Estimated by a model fitted to DFT

Calculations on the nearest-neighbour pair of a single Y atom replacing Hf and the S-on-O substitution in polar orthorhombic HfO2 with surrogate HSE06 (remark: shallow levels aren't counted) yield a ε(+1/-1) − E_V of 2.22 eV.
Calculations on a complex of substitutional Mn on the Ti sublattice and Si on the O site in rutile TiO2 with estimated HSE06 (remark: shallow levels aren't counted) yield an energy of the +7/+6 transition above the valence band top of 0.63 eV.
With ML-predicted HSE06, we obtain for substitutional Sr on the B site as a nearest neighbour of substitutional O on the N site in bulk hexagonal BN (remark: shallow levels aren't counted) a +1/0 level relative to the VBM of 1.08 eV.
With ML-estimated HSE06, we obtain for lithium replacing an aluminum atom beside chlorine on the oxygen site in alpha-Al2O3 (R-3c) (remark: shallow levels aren't counted) a transition level above valence band (0/-1) of 1.36 eV.
Calculations on B on Si's site next to Re on Si's site in sinoite (Si2N2O) with ML-estimated HSE06 (remark: shallow levels aren't counted) yield a 0/-1 level relative to the VBM of 3.76 eV.
With ML-HSE06, we obtain for the nearest-neighbour pair of the Ti_Ge substitutional defect and the Cl interstitial in α-quartz GeO2 (P3121) (remark: shallow levels aren't counted) a E(+1/0) − E_VBM of 3.35 eV.
With surrogate HSE06, we obtain for Ag on Zn's site next to Fe on Zn's site in zinc-blende ZnSe (F-43m) (remark: shallow levels aren't counted) a 0/-1 level relative to the VBM of 0.65 eV.
With ML-estimated HSE06, we obtain for the Be_Mo-Co_i pair in 2H-MoS2 (P63/mmc) (remark: shallow levels aren't counted) a ε(-1/-2) referenced to the valence band edge of 0.71 eV.
Calculations on As on O's site next to B on Be's site in wurtzite BeO (P63mc) with estimated HSE06 (remark: shallow levels aren't counted) yield a +4/+3 ionization level above the VBM of 0.43 eV.
With ML-estimated HSE06, we obtain for one Ba atom in place of a host Zr atom and Cl on the O sublattice on neighbouring sites in monoclinic ZrO2 (remark: shallow levels aren't counted) a transition level above valence band (+1/-1) of 1.47 eV.
With surrogate HSE06, we obtain for a vacancy of N next to interstitial O in β-Si3N4 (P63/m) (remark: shallow levels aren't counted) a +1/-1 thermodynamic level (from VBM) of 1.88 eV.
With ML-estimated HSE06, we obtain for the La_Mg-Ni_i complex in rock-salt MgO (remark: shallow levels aren't counted) a transition level for +3/+2 relative to the VBM of 1.74 eV.
With surrogate HSE06, we obtain for substitutional Te on the O site adjacent to an interstitial Co atom in HfZrO4 (Pc) (an ordered alloy) (remark: shallow levels aren't counted) a transition level above valence band (+5/+4) of 1.32 eV.
Calculations on a vacant phosphorus site complexed with the vanadium interstitial in indium phosphide (InP) with estimated HSE06 (remark: shallow levels aren't counted) yield a charge-state transition level (+2/+1) referenced to the VBM of 0.81 eV.
With surrogate HSE06, we obtain for Mg on La's site next to Sb on La's site in A-type La2O3 (remark: shallow levels aren't counted) a +2/+1 charge-state transition energy above the VBM of 0.61 eV.
Calculations on the 1NN complex of Sc at a site normally held by Si with substitutional Zn on the Ge site in SiGe, ordered as zinc blende (the real alloy is random) with ML-predicted HSE06 (remark: shallow levels aren't counted) yield a transition level for 0/-1 relative to the VBM of 0 eV.
Calculations on a complex of beryllium on the gallium site and selenium substituting for oxygen in β-Ga2O3 with ML-estimated HSE06 (remark: shallow levels aren't counted) yield a (+1/-1) level measured from the valence band maximum of 2.03 eV.
With surrogate HSE06, we obtain for a nearest-neighbor pair of a H_i interstitial and a Cr atom at an interstitial site in wurtzite GaN (remark: shallow levels aren't counted) a ε(+1/0) − E_V of 2.57 eV.
Calculations on Hf on Si's site next to Y on Si's site in quartz (SiO2) (P3221) with ML-predicted HSE06 (remark: shallow levels aren't counted) yield a ε(0/-1) above the valence band maximum of 2.44 eV.
With ML-HSE06, we obtain for the nearest-neighbour pair of the Ag_C substitutional defect and Ga at a site normally held by Si in 4H-SiC (P63mc) (remark: shallow levels aren't counted) a -2/-3 charge-state transition energy above the VBM of 2.87 eV.
With ML-HSE06, we obtain for a complex of the Cl_i defect and an interstitial Cu atom at nearest-neighbour separation in bixbyite In2O3 (Ia-3) (remark: shallow levels aren't counted) a ε(+3/+2) above the valence band maximum of 1.04 eV.
With ML-estimated HSE06, we obtain for Zr substituting for Ti paired with a F interstitial in tetragonal SrTiO3 (I4/mcm) (remark: shallow levels aren't counted) a ε(0/-1) referenced to the valence band edge of 0.69 eV.
Calculations on a vacancy of In next to interstitial K in InGaZnO4 (P2/m) (an ordered alloy) with estimated HSE06 (remark: shallow levels aren't counted) yield a (+1/-1) level measured from the valence band maximum of 0.92 eV.
With estimated HSE06, we obtain for the Ga_Ge-Zn_Ge complex in germanium (remark: shallow levels aren't counted) a ε(-1/-2) − E_V of 0.27 eV.